Surrogate-model predictions

surrogate r2SCAN+rVV10 predicts that cubic ScAl3(111) covered by hexagonal MnSb(10-10) has a work of separation of 1.61 J/m².
surrogate r2SCAN+rVV10 gives Pm-3m NiAl(110) on Pnma SrSnO3(001) (remark: this method failed a lab check: work of separation) a work of separation of 2.15 J/m².
surrogate r2SCAN+rVV10 gives zircon-type ZrSiO4(100) covered by cubic BAs(111)B a work of separation of 0.95 J/m².
surrogate r2SCAN+rVV10 predicts that Cmcm CaTi2O4(021) on P63/mmc Hf(0001) has a work of separation of 3.32 J/m².
surrogate r2SCAN+rVV10 predicts that CuPd(110) on PdCoO2(01−11) (delafossite structure) (remark: this method has passed no lab check, and failed one on pairs that react) has a work of separation of 2.41 J/m².
surrogate r2SCAN+rVV10 predicts that the interface between CuAu(101) and B-terminated MgB2(0001) (aluminium diboride type) (remark: this method has passed no lab check, and failed one on pairs that react) has a work of separation of 3.16 J/m².
surrogate r2SCAN+rVV10 gives cubic CaS(100) covered by orthorhombic BaZnOS(010) a work of separation of 0.51 J/m².
surrogate r2SCAN+rVV10 predicts that orthorhombic FeAl3Si2(110) covered by hcp Os(0001) has a work of separation of 4.6 J/m².